Surrogate-model predictions

Task: estimate the surrogate r2SCAN+rVV10 result for P41212 Ti5Si4(101) on Pm-3m ZrRu(110).
Answer: work of separation W_sep 3.7 J/m2

Task: estimate the surrogate r2SCAN+rVV10 result for Chevrel-phase Mo3Te4 (10-11)/tetragonal K2PtCl4 (201) (remark: this method failed a lab check: work of separation).
Answer: work of separation W_sep 0.29 J/m2

Q: What does surrogate r2SCAN+rVV10 give for tetragonal Ga2Te5 (101)/trigonal MgI2 (01-11)?
A: The work of separation W_sep is 0.19 J/m2.

Q: What does surrogate r2SCAN+rVV10 give for tetragonal BiOCl (001)/cubic TiNiSn (100)?
A: The work of separation W_sep is 0.6 J/m2.